Sn (100)/ML ZrS3 by ML-r2SCAN+rVV10 → unrelaxed work of separation 0.4 J/m²
Td-WTe2/ML PdSe2 by ML-r2SCAN+rVV10 → unrelaxed work of separation 0.3 J/m²
As (0001)/ML SnSe by ML-r2SCAN+rVV10 → unrelaxed work of separation 0.4 J/m²
NiTe2/ML InSe by ML-r2SCAN+rVV10 → unrelaxed work of separation 0.3 J/m²